{"compound": "monoclinic KHoP4O12", "space_group": "#15", "system": "evaluated at temperature T = 300 K", "method": "ML-DFT (r2SCAN)", "lattice thermal conductivity (c) [W/(m K)]": 1.21}